# Values estimated by a neural network for known or invented materials (not first-principles results)

| formula | space group | method | G [GPa] |
|---|---|---|---|
| rhombohedral ScCd2Pt3O9 | R3c, #161 | ML-r2SCAN | 60 |
| Ti16V8Sb3 | P-31m | ML-r2SCAN | 49 |
| orthorhombic RhAg3 | Imma, #74 | ML-r2SCAN | 42 |
| cubic NaHgSbO4 | Im-3m, #229 | ML-r2SCAN+U | 51 |
| hexagonal Ca2CuAuP2 | P-6m2, #187 | ML-r2SCAN | 47 |
| rhombohedral AuIrO4 | R-3, #148 | ML-r2SCAN | 55 |
| Ta2AlPoTe3O18 | P42/mnm | ML-r2SCAN | 100 |
| trigonal BiGeO3 | P-31m, #162 | ML-r2SCAN | 34 |